Within ML-r2SCAN+rVV10, (La2O3)0.545(SiO2)0.374(Al2O3)0.081 glass (remark: a learned potential made the glass) is found to have a Young's modulus of 81 GPa.